These calculated values have been blurred a little, so none is exact

Calculations on Ta at a site normally held by Hf directly beside a single Lu atom replacing Hf in monoclinic HfO2 with approximate HSE06 yield a CBM-referenced depth of ε(-1/-2) of 0.52 eV.